Approximate values: calculated results with some random noise added.

The entry for a Cl-on-C substitution next to a Sc-on-Si substitution in 4H-silicon carbide records the approximate r2SCAN meta-GGA binding energy Eb for (Cl_C-Sc_Si)[+] from Cl_C[2+] + Sc_Si[-] (> 0 is attractive) as 2.07 eV.
Result for a N-on-O substitution next to a Ta-on-Hf substitution in HfO₂ (hafnium oxide) (No. 29), approximate PBE0 level, binding energy Eb for (N_O-Ta_Hf)[3+] from N_O[2+] + Ta_Hf[+] (> 0 is attractive): about -0.4 eV.
If approximate r2SCAN meta-GGA is used for a C-on-O substitution next to a W-on-Hf substitution in baddeleyite-type hafnium oxide (remark: the host may rearrange around C_O–W_Hf(+4); C_O–W_Hf can rearrange into a lower defect), the resulting binding energy Eb for (C_O-W_Hf)[4+] from C_O[3+] + W_Hf[+] (> 0 is attractive) is 0.62 eV.
The value we adopt for the approximate HSE06 hybrid DFT binding energy Eb for Fermi level at the conduction band minimum (> 0 is attractive) of Ga on As's site next to interstitial Li in zinc-blende GaAs (F-43m) is about 1.02 eV.
Question: For N on O's site next to Zn on In's site in bixbyite In2O3 (Ia-3), what is the binding energy Eb for Fermi level at the conduction band minimum (> 0 is attractive) in approximate HSE06 hybrid DFT? Answer: about -0.47 eV.
The approximate PBE0 value of the binding energy Eb for (O_F-Fᵢ)[2+] from O_F[2+] + Fᵢ[0] (> 0 is attractive) for an O-on-F substitution next to a native F interstitial in α-calcium fluoride (remark: O_F–F_i(+2) has rearranged away from the named sites; the host may rearrange around O_F(+2)) is about 1.62 eV.
With approximate HSE06 hybrid DFT, the binding energy Eb for Fermi level at the conduction band minimum (> 0 is attractive) for antisite Ga on the Zn sublattice next to a Hf-on-In substitution in InGaZnO₄ (IGZO) (No. 10, chemically ordered alloy) is about -0.37 eV.
The approximate HSE06 hybrid DFT number for the binding energy Eb for (Ga_Si-Sb_Si)[0] from Ga_Si[-] + Sb_Si[+] (> 0 is attractive) of substitutional Ga next to substitutional Sb in Si (silicon) is about 0.78 eV.
This section concerns a W-on-Hf substitution next to a native O interstitial in monoclinic hafnium oxide (No. 14) (remark: W_Hf–O_i(-2) is lower with its parts further apart), whose binding energy Eb for (W_Hf-Oᵢ)[2-] from W_Hf[0] + Oᵢ[2-] (> 0 is attractive) in approximate HSE06 hybrid DFT is about 0.00 eV.
Note on In on Ga's site next to interstitial Li in wurtzite GaN (P63mc): binding energy Eb for (In_Ga-Liᵢ)[+] from In_Ga[0] + Liᵢ[+] (> 0 is attractive) with approximate HSE06 hybrid DFT is -0.7 eV.
